Surrogate-model predictions

Lu on Zr's site next to interstitial Cl in monoclinic ZrO2 in P21/c was studied in ML-predicted HSE06 (remark: shallow levels aren't counted), where its (+1/+2) charge transition level above the VBM equals 0.5 eV.
Within estimated HSE06, the (Ag_Ga–N_As) defect complex in CuAu-type GaInAs2 (an ordered alloy) (remark: shallow levels aren't counted) is found to have a (−1/0) charge transition level above the VBM of 0.07 eV.
The (S_C–Fe_i) defect complex in C in Fd-3m was studied in surrogate HSE06 (remark: shallow levels aren't counted), where its (−1/0) charge transition level above the VBM equals 4.6 eV.
The (Mn_Si–V_Hf) defect complex in HfSiO4 in I41/amd was studied in estimated HSE06 (remark: shallow levels aren't counted), where its (0/+1) charge transition level above the VBM equals 1.27 eV.
The (Ba_B–Be_B) defect complex in h-BN was studied in ML-predicted HSE06 (remark: shallow levels aren't counted), where its (−2/−1) charge transition level above the VBM equals 3.71 eV.
Within ML-predicted HSE06, the (Mn_W–Ti_W) defect complex in 2H-WSe2 (remark: shallow levels aren't counted) is found to have a (−1/0) charge transition level above the VBM of 0.35 eV.
Within ML-estimated HSE06, the (Ca_La–Ti_La) defect complex in rhombohedral perovskite AlLaO3 (remark: shallow levels aren't counted) is found to have a (−2/−1) charge transition level above the VBM of 4.67 eV.
Within surrogate HSE06, the (Zn_Si–F_i) defect complex in α-quartz SiO2 (remark: shallow levels aren't counted) is found to have a (−3/−2) charge transition level above the VBM of 4.24 eV.